# A fitted model's guesses for possibly hypothetical materials

With ML-r²SCAN+rVV10 with HSE06 band edges, we obtain for ZrSe3(001) on a Si2N2O(100) substrate, fit 3 a valence band offset (ZrSe3 relative to Si2N2O) of 2.72 eV. With ML-r²SCAN+rVV10 with HSE06 band edges, we obtain for ilmenite-type CaSnO3(01-12) on a ZnGeN2(100) substrate a valence band offset (CaSnO3 relative to ZnGeN2) of -1.89 eV. With ML-r²SCAN+rVV10 with HSE06 band edges, we obtain for R-3c IrF3(0001) on P-6c2 BaTiSi3O9(0001) a valence band offset (IrF3 relative to BaTiSi3O9) of 1.66 eV. With ML-r²SCAN+rVV10 with HSE06 band edges, we obtain for MgO(100) on an orthorhombic BiVO4(010) substrate a valence band offset (MgO relative to BiVO4) of 0.94 eV.